Values estimated by a neural network for possibly hypothetical materials.

[ML-r2SCAN+rVV10] monoclinic SrLaY₂Ir₄ (space group #10): reflectivity (650 nm) = 61.5 %
[ML-r2SCAN+rVV10 shifted to the HSE06 gap] orthorhombic Ba₂AlCrSe₅ (space group #36): optical constant n at 589 nm = 2.86